Neural-network predictions for real and hypothetical materials

Compound, Space group, Case, Functional, Remark, Result
AgCIrSr2, "P4/mmm, #123", -, ML-hybrid DFT (HSE06), -, estimated bandgap 0.0 eV
"interface of Ge with Si0.03125Ge0.96875, strained to Si0.28125Ge0.71875 (001)", -, -, ML-HSE06+SOC, this method failed a lab check, VBO (Ge − Si0.03125Ge0.96875) 0.0 eV
Os9Rh2Sc (1 1 4) surface, "I4/m, #87", -, ML-DFT (r2SCAN), -, E_surf 2.7 J/m²
CuIr2Ta, "P1, #1", "neutral Cu monovacancy, Cu-rich limit", ML-DFT (r2SCAN), -, formation energy 1.2 eV
SO3 (sulfur(VI) oxide), "Fddd, #70", (1 1 1) surface, ML-DFT (r2SCAN), -, VBM depth below vacuum 9.8 eV
C2Hf8N3 (1 0 0) surface, "C2/m, #12", -, ML-RPBE, -, E_ads(S) from RPBE -3.6 eV
AgAl3As2Se2, "P-4m2, #115", As on the Se site, ML-r²SCAN+rVV10 with HSE06 band edges, further charges may be stable, acceptor level (-/0) above Ev 1.1 eV
K3MnO2Rb3Sn (1 0 0) surface, "P1, #1", from the bulk band edges, ML-r²SCAN+rVV10, -, VBM depth below vacuum 2.0 eV
Cr2Rh3Zn, P4/mmm, -, ML-DFT (r2SCAN), -, bulk modulus 193 GPa
InS6Sm3, "Cmc21, #36", -, ML-DFT (r2SCAN), -, optical dielectric constant calculated with r2SCAN 6.1
Ba7EuCu8Ge8, P4/mmm, -, ML-DFT (r2SCAN), -, formation energy -0.4 eV atom⁻¹
CdMnTe3Zn, "Imm2, #44", Te on the Zn site, ML-r²SCAN+rVV10 with HSE06 band edges, further charges may be stable, acceptor level (-/0) above Ev 1.3 eV